Estimated by a model fitted to DFT

## XeIF₇(001) [I4/m] grown on BP(100) [F4̄3m]
ML-estimated r2SCAN+rVV10 results
work of separation: 1.4 J/m^2

## Mn₂Au(110) [I4/mmm] grown on Ag(110) [Fm3̄m]
ML-estimated r2SCAN+rVV10 results
work of separation: 1.97 J/m^2